Estimates for ideal, clean interfaces

Calculations on Pm-3m HfRu(110) on Fmmm Rb2P3(001) with ML-predicted r²SCAN+rVV10 (remark: this method failed a lab check: work of separation) yield an ideal work of separation (W$_{sep}$) of 0.52 J/m2.
Calculations on orthorhombic Sr$_2$Si(100) deposited on monoclinic TiS$_3$(001) with ML-predicted r²SCAN+rVV10 yield an ideal work of separation (W$_{sep}$) of 1.06 J/m2.